{"formula": "RaZr2O5", "sg": "Cmcm", "case": "(001) slab, from the bulk band edges", "xc": "ML-HSE06", "ionization energy [eV]": 5.44}
{"formula": "KZn2(HPO4)(PO4)", "sg": "P-1", "xc": "ML-r2SCAN", "hole mass [m_e]": 9.4}
{"formula": "La4Cu3MoO12", "sg": "P2_1/m", "case": "(100) slab", "xc": "ML-r2SCAN", "surface energy [J/m²]": 0.81}
{"formula": "Al8S5(BS4)(BS3)3", "sg": "Cm", "xc": "ML-r2SCAN", "electronic permittivity by r2SCAN": 4.65}
{"formula": "amorphous indium titanium tin tungsten oxide (Ti/(In+Ti+Sn+W) = 0.16, Sn/(In+Ti+Sn+W) = 0.16, W/(In+Ti+Sn+W) = 0.06)", "xc": "ML-r2SCAN", "remark": "a learned potential made the glass", "static dielectric constant": 17.9}
{"formula": "Ca5In12Cu3", "sg": "P4/mbm", "xc": "ML-r2SCAN", "plasma frequency [eV]": 3.92}
{"formula": "Ti3Mo/amorphous SiO2 stack", "xc": "ML-r2SCAN", "remark": "a learned potential made the glass; this method failed a lab check", "effective work function [eV]": 3.76}
{"formula": "Co3Be2Si", "sg": "P-3m1", "xc": "ML-r2SCAN", "plasma frequency [eV]": 5.40}